Estimates for ideal, clean interfaces

Formula & Method & Remark & Result \\
\hline
P-31c Ti3O(0001) on Pm-3m HoTl(111) & ML-estimated r2SCAN+rVV10 & - & work of separation (WoS) 3.1 J m⁻² \\
B1 ThSe (100) with an orthorhombic V₃B₄ (110) overlayer & ML-estimated r2SCAN+rVV10 & - & work of separation (WoS) 2.51 J m⁻² \\
body-centered cubic Mo (100) with a hexagonal Nb₄AlC₃ (0001) overlayer & ML-estimated r2SCAN+rVV10 & - & work of separation (WoS) 4.63 J m⁻² \\
hexagonal WN (101̄0) with a CsCl-type VTc (111) overlayer & ML-estimated r2SCAN+rVV10 & - & work of separation (WoS) 3.35 J m⁻² \\
B1 MgO (100) with an orthorhombic SnS (100) overlayer & ML-estimated r2SCAN+rVV10 & - & work of separation (WoS) 0.38 J m⁻² \\
L12 ScRh₃ (111) with a hexagonal LaCu₂ (0001) overlayer & ML-estimated r2SCAN+rVV10 & - & work of separation (WoS) 3.29 J m⁻² \\
orthorhombic Sb₂Se₃ (100) with a cubic ZnAl₂O₄ (100) overlayer & ML-estimated r2SCAN+rVV10 & - & work of separation (WoS) 0.62 J m⁻² \\
orthorhombic Pd₃S (001) with a face-centered cubic Pb (100) overlayer & ML-estimated r2SCAN+rVV10 & - & work of separation (WoS) 2.3 J m⁻² \\
rhombohedral LiPb (011̄2) with a cubic Ir (111) overlayer & ML-estimated r2SCAN+rVV10 & - & work of separation (WoS) 2.67 J m⁻² \\
orthorhombic Ca₃SiO (100) with a cubic Li₂AgSb (110) overlayer & ML-estimated r2SCAN+rVV10 & - & work of separation (WoS) 1.02 J m⁻² \\
monoclinic Ta₂Se₃ (101̄) with a body-centered cubic Nb (100) overlayer & ML-estimated r2SCAN+rVV10 & - & work of separation (WoS) 2.35 J m⁻² \\
tetragonal MnPd (001) with a MAX-phase Zr₂InN (0001) overlayer & ML-estimated r2SCAN+rVV10 & - & work of separation (WoS) 3.57 J m⁻² \\
α-Ga (111) with a hexagonal close-packed Lu (0001) overlayer & ML-estimated r2SCAN+rVV10 & - & work of separation (WoS) 2.93 J m⁻² \\
Ag (001)/WC-terminated W₂C (110) (ζ-Fe2N type) interface & ML-estimated r2SCAN+rVV10 & this method has passed no lab check, and failed one on pairs that react & interfacial cleavage energy 2.37 J m⁻² \\
Zr (0001)/ScPO₄ (100) (zircon type) interface & ML-estimated r2SCAN+rVV10 & this method failed a lab check: a work of adhesion's change between two substrates & interfacial cleavage energy 1.38 J m⁻² \\
I-4 BAsO4(100) on I41/a BaAu2O4(112) & ML-estimated r2SCAN+rVV10 & - & work of separation (WoS) 1.63 J m⁻² \\
orthorhombic Rb₂P₃ (111) with a delafossite PtCoO₂ (0001) overlayer & ML-estimated r2SCAN+rVV10 & this method failed a lab check: work of separation & work of separation (WoS) 2.78 J m⁻² \\
Pmmn Cu3Al(001) on P4/nmm WO3(001) & ML-estimated r2SCAN+rVV10 & this method failed a lab check: work of separation & work of separation (WoS) 1.13 J m⁻² \\
cubic ScB₁₂ (110) with an orthorhombic Pd₃B (001) overlayer & ML-estimated r2SCAN+rVV10 & - & work of separation (WoS) 3.73 J m⁻² \\
tetragonal CoPt (001) with a CrB-type NiB (010) overlayer & ML-estimated r2SCAN+rVV10 & - & work of separation (WoS) 4.14 J m⁻² \\
Pm-3m HoRh(100) on P-1 HfZrO4(101) [baddeleyite (-101)] & ML-estimated r2SCAN+rVV10 & this method failed a lab check: work of separation & work of separation (WoS) 2.19 J m⁻² \\
orthorhombic ScSi (010) with an orthorhombic Ni₂Si (001) overlayer & ML-estimated r2SCAN+rVV10 & - & work of separation (WoS) 3.47 J m⁻² \\
cubic KHgF₃ (110) with a B2 NdCd (100) overlayer & ML-estimated r2SCAN+rVV10 & this method failed a lab check: work of separation & work of separation (WoS) 4.36 J m⁻² \\
cubic Rb₂PtCl₆ (100) with a hexagonal Be (101̄0) overlayer & ML-estimated r2SCAN+rVV10 & this method failed a lab check: work of separation & work of separation (WoS) 0.37 J m⁻² \\
P-6m2 MoP(10-10) on P42/mnm TaO2(110) & ML-estimated r2SCAN+rVV10 & - & work of separation (WoS) 1.38 J m⁻² \\
CuAu (101)/RuO₂ (110) (rutile type) interface & ML-estimated r2SCAN+rVV10 & this method has passed no lab check, and failed one on pairs that react & interfacial cleavage energy 1.52 J m⁻² \\
MgCu2-type ZrW₂ (110) with a L12 NbRh₃ (100) overlayer & ML-estimated r2SCAN+rVV10 & - & work of separation (WoS) 5.4 J m⁻² \\
CuZn(110) on B-ended NbB2(0001) (aluminium diboride structure) & ML-estimated r2SCAN+rVV10 & this method has passed no lab check, and failed one on pairs that react & interfacial cleavage energy 2.8 J m⁻² \\
Rh (111)/ZrO₂ (100) (polar orthorhombic hafnia structure) interface & ML-estimated r2SCAN+rVV10 & this method failed a lab check: a work of adhesion's change between two substrates & interfacial cleavage energy 1.6 J m⁻² \\
cubic MgAg (110) with a tetragonal Ta₃B₂ (100) overlayer & ML-estimated r2SCAN+rVV10 & - & work of separation (WoS) 2.74 J m⁻² \\
P63/mmc Ti3Al(0001) on P-3m1 MgBr2(0001) & ML-estimated r2SCAN+rVV10 & this method failed a lab check: work of separation & work of separation (WoS) 0.31 J m⁻² \\
cubic Cs₂GeF₆ (111) with a pyrochlore Bi₂Ru₂O₇ (111) overlayer & ML-estimated r2SCAN+rVV10 & this method failed a lab check: work of separation & work of separation (WoS) 0.33 J m⁻² \\